Estimated by a model fitted to DFT

K(110) on MoSi-ended Mo3Si(001) (A15 structure) / ML-predicted r2SCAN+rVV10 (remark: this method has passed no lab check, and failed one on pairs that react) / reversible work per unit area to separate the interface into two free surfaces: 1.07 J/m^2
P6222 NbGe2(0001) on F-43m AlSb(111)A / ML-predicted r2SCAN+rVV10 (remark: this method failed a lab check: work of separation) / work per unit area to separate the interface into two free surfaces: 1.51 J/m^2
WO3(−101) covered by Zn(0001) / ML-predicted r2SCAN+rVV10 (remark: this method failed a lab check: a work of adhesion's change between two substrates) / reversible work per unit area to separate the interface into two free surfaces: 0.68 J/m^2
NbTe4(100) deposited on Ti5Se4(100) / ML-predicted r2SCAN+rVV10 / work per unit area to separate the interface into two free surfaces: 0.64 J/m^2
P-3m1 Ba5Ta4O15(0001) on Pnna BiTaO4(010) / ML-predicted r2SCAN+rVV10 / work per unit area to separate the interface into two free surfaces: 0.88 J/m^2
Ta(100) deposited on NbRu(101) / ML-predicted r2SCAN+rVV10 / work per unit area to separate the interface into two free surfaces: 4.59 J/m^2
baddeleyite-type HfO2(−111) covered by Ti(0001) / ML-predicted r2SCAN+rVV10 (remark: this method failed a lab check: a work of adhesion's change between two substrates) / reversible work per unit area to separate the interface into two free surfaces: 2.55 J/m^2
MnPt(001) deposited on Bi(0001) / ML-predicted r2SCAN+rVV10 / work per unit area to separate the interface into two free surfaces: 1.67 J/m^2
Na2O(111) deposited on InSe(0001) [P-6m2] / ML-predicted r2SCAN+rVV10 / work per unit area to separate the interface into two free surfaces: 0.32 J/m^2
Cmce CoGe2(111) on F-43m AlP(100) / ML-predicted r2SCAN+rVV10 (remark: this method failed a lab check: work of separation) / work per unit area to separate the interface into two free surfaces: 1.53 J/m^2
Zr3Al3C5(0001) deposited on CaF2(111) / ML-predicted r2SCAN+rVV10 (remark: this method failed a lab check: work of separation) / work per unit area to separate the interface into two free surfaces: 0.98 J/m^2
MoSi2(110) deposited on cubic La(100) / ML-predicted r2SCAN+rVV10 / work per unit area to separate the interface into two free surfaces: 2.86 J/m^2
LaS(100) deposited on CaIn2P2(0001) / ML-predicted r2SCAN+rVV10 (remark: this method failed a lab check: work of separation) / work per unit area to separate the interface into two free surfaces: 1.44 J/m^2
GaN(10−10) covered by Rh(111) / ML-predicted r2SCAN+rVV10 (remark: this method failed its lab check) / reversible work per unit area to separate the interface into two free surfaces: 2.52 J/m^2
AlN(0001)B deposited on cubic ZrO2(111) / ML-predicted r2SCAN+rVV10 / work per unit area to separate the interface into two free surfaces: 3.1 J/m^2
CrO2(100) deposited on SiTe2(01-11) / ML-predicted r2SCAN+rVV10 / work per unit area to separate the interface into two free surfaces: 0.69 J/m^2
Y2GeO5(20-1) deposited on CdTe(110) / ML-predicted r2SCAN+rVV10 / work per unit area to separate the interface into two free surfaces: 0.57 J/m^2
MnTe(0001) deposited on BaCu2Se2(100) / ML-predicted r2SCAN+rVV10 / work per unit area to separate the interface into two free surfaces: 0.88 J/m^2
Pnma Fe3C(010) on Fd-3m LuRh2(111) / ML-predicted r2SCAN+rVV10 / work per unit area to separate the interface into two free surfaces: 4.72 J/m^2
Ag(111) deposited on YCu5(10-10) / ML-predicted r2SCAN+rVV10 / work per unit area to separate the interface into two free surfaces: 2.36 J/m^2
R-3c LaAlO3(11-20) on P-3m1 Hf2N2S(0001) / ML-predicted r2SCAN+rVV10 / work per unit area to separate the interface into two free surfaces: 1.44 J/m^2
P63/mmc Zr(10-11) on Fm-3m TaN(100) / ML-predicted r2SCAN+rVV10 / work per unit area to separate the interface into two free surfaces: 3.77 J/m^2
Au(111) deposited on CaCd2As2(0001) / ML-predicted r2SCAN+rVV10 (remark: this method failed a lab check: work of separation) / work per unit area to separate the interface into two free surfaces: 1.27 J/m^2
ThNi2(0001) deposited on PdSi(011) / ML-predicted r2SCAN+rVV10 / work per unit area to separate the interface into two free surfaces: 3.67 J/m^2
Mg-terminated MgB2(0001) covered by Zr(0001) / ML-predicted r2SCAN+rVV10 (remark: this method has passed no lab check, and failed one on pairs that react) / reversible work per unit area to separate the interface into two free surfaces: 2.61 J/m^2
Rh2P(111) deposited on LaSn3(100) / ML-predicted r2SCAN+rVV10 / work per unit area to separate the interface into two free surfaces: 2.52 J/m^2
bcc W(110) deposited on TlF(100) / ML-predicted r2SCAN+rVV10 (remark: this method failed a lab check: work of separation) / work per unit area to separate the interface into two free surfaces: 0.66 J/m^2
Zr2Ni(110) deposited on Be(0001) / ML-predicted r2SCAN+rVV10 / work per unit area to separate the interface into two free surfaces: 3.34 J/m^2
Pd3S(111) deposited on TiC(100) / ML-predicted r2SCAN+rVV10 / work per unit area to separate the interface into two free surfaces: 2.41 J/m^2
P213 FeSi(110) on F-43m NbFeSb(110) / ML-predicted r2SCAN+rVV10 / work per unit area to separate the interface into two free surfaces: 4.11 J/m^2
Ta2C(0001) deposited on ZrRh3(100) / ML-predicted r2SCAN+rVV10 / work per unit area to separate the interface into two free surfaces: 6.26 J/m^2
Ti2O3(0001) deposited on Zr(0001) / ML-predicted r2SCAN+rVV10 / work per unit area to separate the interface into two free surfaces: 2.21 J/m^2